Estimated by a model fitted to DFT

Within estimated hybrid DFT (HSE06), a Ba-on-Hf substitution neighboring a Mn-on-Hf substitution in monoclinic hafnium oxide (remark: shallow levels aren't counted) is found to have a transition level below conduction band (-2/-3) of 3.31 eV.
Within ML-estimated hybrid DFT (HSE06), an Al-on-Si substitution neighboring a Ba-on-C substitution in zinc-blende silicon carbide is found to have a binding energy (positive if they attract) (Al_Si(-1) + Ba_C(0) → Al_Si–Ba_C(-1)) of 0.62 eV.
Within estimated hybrid DFT (HSE06), a Be-on-Al substitution neighboring an interstitial Cu atom in corundum (alumina) (remark: shallow levels aren't counted) is found to have a transition level above valence band (+2/+1) of 1.18 eV.
Within ML-hybrid DFT (HSE06), an interstitial Fe atom neighboring an interstitial Na atom in monoclinic zirconia (space group #14) is found to have a binding energy (positive if they attract) (Fe_i(+3) + Na_i(+1) → Fe_i–Na_i(+4)) of -0.38 eV.
Within ML-predicted hybrid DFT (HSE06), P on As's site next to W on In's site in CuAu-I ordered InGaAs2 (space group P-4m2) (an ordered alloy) (remark: shallow levels aren't counted) is found to have a transition level below conduction band (+2/+1) of 0.48 eV.
A N-on-O substitution neighboring an interstitial Co atom in hafnium silicate (HfSiO4) (space group #141) was studied in ML-hybrid DFT (HSE06), where its binding energy (positive if they attract) (N_O(-1) + Co_i(+1) → N_O–Co_i(0)) equals 0.97 eV.
Vacancy-mediated C diffusion on the Si sublattice in diamond-cubic silicon (space group #227) (1- charge state) was studied in estimated DFT (r2SCAN), where its migration barrier equals 2.51 eV.
Within ML-hybrid DFT (HSE06), Ta on Sn's site next to a vacancy of O in α-SnO (space group P4/nmm) is found to have a binding energy (positive if they attract) (Ta_Sn(+1) + v_O(+2) → Ta_Sn–v_O(+3)) of -0.37 eV.